# Surrogate-model predictions for possibly hypothetical materials (not first-principles results)

Compound & Space group & Case & Method & Isotopically pure lattice thermal conductivity [W/(m K)] \\
\hline
YGaO3 & Pnma & at 300 K & ML-r²SCAN & 7.0 \\
BaNb2O6 & Pbcn & at 300 K & ML-r²SCAN & 2.43 \\